Machine-learning estimates, not calculations

Calculations on the Re_Al-O_N associate in wurtzite AlN with ML-DFT-HSE06 yield an Eb (Fermi level at the conduction band minimum, isolated defects minus complex) of 1.26 eV. Calculations on the H_i-Hf_Be associate in bromellite (BeO) with ML-estimated DFT-HSE06 yield an Eb (Fermi level at the conduction band minimum, isolated defects minus complex) of 0.26 eV. With ML-estimated DFT-HSE06, we obtain for the Cu_i-Al_Mg associate in rock-salt MgO an Eb (Al_Mg⁺¹ + Cu_i⁺² -> (Al_Mg-Cu_i)⁺³, isolated defects minus complex) of -0.67 eV. Calculations on Ca on Ga's site next to interstitial C in beta-Ga2O3 in C2/m with surrogate DFT-HSE06 yield an Eb (Ca_Ga⁰ + C_i⁺² -> (Ca_Ga-C_i)⁺², isolated defects minus complex) of 0.65 eV. With ML-predicted DFT-HSE06, we obtain for C on In's site next to interstitial Be in bixbyite In2O3 in Ia-3 an Eb (C_In⁺¹ + Be_i⁺² -> (C_In-Be_i)⁺³, isolated defects minus complex) of 0.8 eV. Calculations on the La_Hf-Fe_Hf associate in baddeleyite-type HfO2 with ML-estimated DFT-HSE06 yield an Eb (Fe_Hf⁻² + La_Hf⁻¹ -> (Fe_Hf-La_Hf)⁻³, isolated defects minus complex) of -0.15 eV. Calculations on Mn on Zr's site next to Sc on Zr's site in monoclinic ZrO2 in P21/c with ML-estimated DFT-HSE06 yield an Eb (Mn_Zr⁰ + Sc_Zr⁻¹ -> (Mn_Zr-Sc_Zr)⁻¹, isolated defects minus complex) of 0.08 eV. With surrogate DFT-HSE06, we obtain for Sc on Ga's site next to interstitial O in wurtzite GaN in P63mc an Eb (Fermi level at the conduction band minimum, isolated defects minus complex) of 0.81 eV.